Estimates, from a fitted model

# ML-estimated modulus of rigidity [GPa]; ML-estimated thermal conductivity [W/m·K]; ML-estimated bulk modulus [GPa]
CsMgF$_3$ | 26.6 2.28 44
Rb$_2$AsNO$_2$ | 13.8 1.14 29
TiTa$_2$ | 40.6 15.5 150
Mo$_2$CTe | 63 19.6 140
orthorhombic CaSiS$_3$ [#62] | 21.5 1.71 43
Ti6InSiC4 | 127 26.9 170
cubic Cd$_2$Sn [#225] | 15.7 38.2 46
Gd$_5$Ni$_{16}$Zr$_3$As$_{12}$ | 59 4.73 130